ML estimates for known or invented materials:

[ML-r²SCAN+rVV10 with HSE06 band edges] Ni(001) on Bi2O3(010) (bismite structure): n-type Schottky barrier height = 1.26 eV